Q: What does ML-r²SCAN+rVV10 give for bilayer MnGa2S4 (remark: this method failed a lab check)?
A: The energy per unit area required to separate the layers is 0.298 J m⁻².

Q: What does ML-r²SCAN+rVV10 give for double-layer TaO2I (remark: this method failed a lab check)?
A: The energy per unit area required to separate the layers is 0.275 J m⁻².

Q: What does ML-r²SCAN+rVV10 give for double-layer TiCu2Se4 (remark: this method failed a lab check)?
A: The energy per unit area required to separate the layers is 0.367 J m⁻².

Q: What does ML-r²SCAN+rVV10 give for bilayer SnCPH3Te3 (remark: this method failed a lab check)?
A: The energy per unit area required to separate the layers is 0.287 J m⁻².